Estimated by a model fitted to DFT

surrogate r2SCAN+rVV10 predicts that Fm-3m Al(100) on C2/m Ga4GeO8(20-1) (remark: this method failed a lab check: work of separation) has a work of separation W_sep of 0.81 J m-2.

surrogate r2SCAN+rVV10 predicts that LaZn5(11-21) on titanium monosilicide (210) has a work of separation W_sep of 2.36 J m-2.

surrogate r2SCAN+rVV10 gives diniobium carbide (011) on calcium zirconate (010) (remark: this method failed a lab check: work of separation) a work of separation W_sep of 2.22 J m-2.

surrogate r2SCAN+rVV10 predicts that P21/m NbSe3(001) on Fd-3m Bi2Ru2O7(110) has a work of separation W_sep of 1 J m-2.

surrogate r2SCAN+rVV10 predicts that strontium metaniobate (010) on copper germanium selenide (010) has a work of separation W_sep of 0.65 J m-2.

surrogate r2SCAN+rVV10 gives Pm-3m HoMg(100) on Pmc21 AlGaN2(010) [wurtzite (10-10)] (remark: this method failed a lab check: work of separation) a work of separation W_sep of 2.95 J m-2.

surrogate r2SCAN+rVV10 predicts that tantalum nitride (10-10) (P-6m2) on RbO(001) (remark: this method failed a lab check: work of separation) has a work of separation W_sep of 0.55 J m-2.

surrogate r2SCAN+rVV10 predicts that nickel(II) sulfide (02-21) on chromium(110) has a work of separation W_sep of 3.64 J m-2.

surrogate r2SCAN+rVV10 predicts that gallium phosphate (0001) on sodium phosphide (10-10) has a work of separation W_sep of 2.65 J m-2.

surrogate r2SCAN+rVV10 predicts that Nb4N5(001) on rubidium bromide (100) (remark: this method failed a lab check: work of separation) has a work of separation W_sep of 0.51 J m-2.

surrogate r2SCAN+rVV10 predicts that the zirconium monosilicide (111)–barium(110) interface (remark: this method has passed no lab check, and failed one on pairs that react) has a work of separation W_sep of 1.53 J m-2.

surrogate r2SCAN+rVV10 gives gallium(111) on LaCu2(0001) a work of separation W_sep of 2.45 J m-2.

surrogate r2SCAN+rVV10 predicts that the C54-type titanium disilicide (111)–strontium(111) interface (remark: this method has passed no lab check, and failed one on pairs that react) has a work of separation W_sep of 1.81 J m-2.

surrogate r2SCAN+rVV10 gives strontium fluoride (110) on ferroelectric orthorhombic hafnium oxide (110) a work of separation W_sep of 1.3 J m-2.

surrogate r2SCAN+rVV10 gives LaGa2(0001) on ScRh3(111) a work of separation W_sep of 3.54 J m-2.

surrogate r2SCAN+rVV10 gives Pm-3m MgAg(111) on P63/mmc Ho(0001) a work of separation W_sep of 2.44 J m-2.